Estimated by a model fitted to DFT

Within surrogate HSE06, Al on Mo's site next to As on S's site in 2H-MoS2 (space group P63/mmc) (remark: shallow levels aren't counted) is found to have a double acceptor level (-/2-) above Ev of 0.78 eV.
Within ML-estimated HSE06, hafnium-site calcium adjacent to hafnium-site magnesium (CaHf–MgHf) in o-HfO2 (space group Pca2_1) is found to have an Eb (Ca_Hf[2-] + Mg_Hf[2-] ⇌ (Ca_Hf-Mg_Hf)[4-], positive = bound) of -0.57 eV.